Surrogate-model predictions

With surrogate r2SCAN+rVV10, we obtain for Pd(111) on Mg-ended KMgF3(001) (cubic perovskite structure) (remark: this method failed a lab check: a work of adhesion's change between two substrates) a W$_{sep}$ of 0.6 J/m^2. Calculations on Ir(111) (Fm$\bar{3}$m) with a ScNi$_2$(111) (Fd$\bar{3}$m) overlayer with surrogate r2SCAN+rVV10 yield a W$_{sep}$ of 5.2 J/m^2. Calculations on ZrS$_2$(0001) (P$\bar{3}$m1) with a BN(110) (F$\bar{4}$3m) overlayer with surrogate r2SCAN+rVV10 yield a W$_{sep}$ of 0.3 J/m^2. With surrogate r2SCAN+rVV10, we obtain for Pm-3m SrMg(100) on P-3m1 SrMg2Bi2(0001) (remark: this method failed a lab check: work of separation) a W$_{sep}$ of 1.1 J/m^2. Calculations on AgCoO$_2$(10$\bar{1}$0) (P6$_3$/mmc) with a PdCoO$_2$(01$\bar{1}$2) (R$\bar{3}$m) overlayer with surrogate r2SCAN+rVV10 (remark: this method failed a lab check: work of separation) yield a W$_{sep}$ of 1.8 J/m^2. With surrogate r2SCAN+rVV10, we obtain for Pm-3m ThTe(111) on Fm-3m Cu(111) a W$_{sep}$ of 2.4 J/m^2. With surrogate r2SCAN+rVV10, we obtain for TiS$_2$(0001) (P$\bar{3}$m1) with a TbAs(100) (Fm$\bar{3}$m) overlayer (remark: this method failed a lab check: work of separation) a W$_{sep}$ of 0.8 J/m^2. With surrogate r2SCAN+rVV10, we obtain for SmRh(111) (Pm$\bar{3}$m) with a LiGa(110) (Fd$\bar{3}$m) overlayer a W$_{sep}$ of 2.4 J/m^2. With surrogate r2SCAN+rVV10, we obtain for SrMg(110) (Pm$\bar{3}$m) with a ThP(100) (Fm$\bar{3}$m) overlayer a W$_{sep}$ of 1.2 J/m^2. Calculations on CaS(100) (Fm$\bar{3}$m) with a Co(100) (Fm$\bar{3}$m) overlayer with surrogate r2SCAN+rVV10 (remark: this method failed a lab check: work of separation) yield a W$_{sep}$ of 1.2 J/m^2. With surrogate r2SCAN+rVV10, we obtain for ErAuSn(110) (F$\bar{4}$3m) with an AlF$_3$(01$\bar{1}$2) (R$\bar{3}$c) overlayer a W$_{sep}$ of 1 J/m^2. Calculations on K$_3$Bi(10$\bar{1}$0) (P6$_3$/mmc) with a Ti$_5$Al$_2$C$_3$(0001) (R$\bar{3}$m) overlayer with surrogate r2SCAN+rVV10 (remark: this method failed a lab check: work of separation) yield a W$_{sep}$ of 1 J/m^2. Calculations on Ni(111) (Fm$\bar{3}$m) with a NiGe(001) (Pnma) overlayer with surrogate r2SCAN+rVV10 yield a W$_{sep}$ of 3.3 J/m^2. With surrogate r2SCAN+rVV10, we obtain for KSmS$_2$(0001) (R$\bar{3}$m) with a PdSi(101) (Pnma) overlayer (remark: this method failed a lab check: work of separation) a W$_{sep}$ of 0.3 J/m^2. With surrogate r2SCAN+rVV10, we obtain for In$_2$O$_3$(11$\bar{2}$0) (corundum type) covered by Au(111) (remark: this method failed a lab check: a work of adhesion's change between two substrates) a W$_{sep}$ of 1 J/m^2. With surrogate r2SCAN+rVV10, we obtain for PdHg(110) (P4/mmm) with a V$_6$Si$_5$(011) (Ibam) overlayer a W$_{sep}$ of 2.5 J/m^2.